ML estimates for real and hypothetical materials (not calculations).

compound, space group, method, B0 [GPa]
HfFe2Co7Ge7, I-4, ML-PBEsol, 183
cubic samarium rhodium carbide SmRh3C, "Pm-3m, cubic", ML-r2SCAN, 207
tetragonal YTaZn3Ir2Pd2, "I4/mmm, tetragonal", ML-PBEsol, 171
rhombohedral Li-La-Mg compound LiLa6Mg22, "R3m, rhombohedral", ML-r2SCAN, 36.6
orthorhombic Ba-Li-Fe-In compound BaLi2Fe2In, "Imm2, orthorhombic", ML-r2SCAN, 33.2
LiMg2Ni3, P63/mmc, ML-r2SCAN, 93
InSr3Pt, P21/m, ML-r2SCAN, 27.8
tetragonal zirconium tantalum carbide ZrTa5C2, "P4/mmm, tetragonal", ML-r2SCAN, 223
tetragonal Si2BRh, "I-42d, tetragonal", ML-r2SCAN+rVV10, 168
cubic Ba-Au-Ga compound BaAuGa3, "I-43m, cubic", ML-r2SCAN, 61
tetragonal Si2SbAu3O10, "I4/mmm, tetragonal", ML-r2SCAN+rVV10, 117
tetragonal Ca-Cu-In compound Ca4CuIn3, "P4/mmm, tetragonal", ML-r2SCAN, 38.1